Neural-network predictions for possibly hypothetical materials:

ML-DD-RSH-CAM with spin-orbit coupling predicts that AcBi3Rh12O24 [C2/m] has an estimated band gap of 2.35 eV.

ML-r2SCAN with HSE06 band edges predicts that a Ti substitutional on Nb (Ti$_{\mathrm{Nb}}$) in cubic Cu$_{3}$NbS$_{4}$ [P-43m, No. 215] (remark: further charges may be stable) has a transition level above valence band (0/-1) of 0.41 eV.

ML-r2SCAN+rVV10 predicts that a triclinic P$_{4}$O$_{7}$Sn(001) slab [P-1, No. 2] has a surface energy of 0.14 J/m².

ML-r2SCAN+rVV10 predicts that the Zr(0001)/WSSe monolayer (S side down) junction has a unrelaxed work of separation of 2.68 J/m².